Estimates, from a fitted model

For each compound: ML-estimated heat conductivity [W/(cm K)]; ML-estimated mean atomic volume [Å³]
Zr$_{1.12}$Co$_{0.98}$Sb$_{0.171}$As$_{0.729}$ | 0.073, 16.29
RbAs$_3$O$_5$ | 0.0164, 17.86
Mg$_{0.999}$La$_{0.001}$MoO$_4$ | 0.0269, 13.50
Ca$_4$DySc$_3$O$_{10}$ | 0.0199, 13.21
Yb$_2$Se | 0.0234, 27.8
NbSbO5 | 0.061, 12.23
Li3VS4 | 0.0316, 21.0
Dy(RbSe)3 | 0.0094, 36.4
Ba$_3$Ni$_3$Sb$_4$ | 0.114, 27.7
KTmCdSe$_3$ | 0.0115, 28.0
Cu$_{12}$In$_4$S$_{13}$ | 0.0146, 18.36
Pnnm Al2GeO5 | 0.061, 11.11
Mo$_3$Rh | 0.154, 15.12
SrEr$_6$Ge$_7$O$_{24}$ | 0.0294, 13.37
Cd$_3$CuAs$_2$ | 0.0216, 21.2
ScNiHg | 0.224, 17.40
KNdSeO | 0.0281, 23.7
GdFeNi4 | 0.253, 13.97
BaZrSe$_3$ | 0.0079, 27.6
Co$_3$SbS$_4$ | 0.0338, 15.61
Al0.26In0.74As | 0.070, 26.3
Cs$_2$AgDyBr$_6$ | 0.00345, 35.1
TlP$_5$S$_{14}$ | 0.0141, 25.2
Ta0.96Cr0.04N0.98 | 0.311, 10.81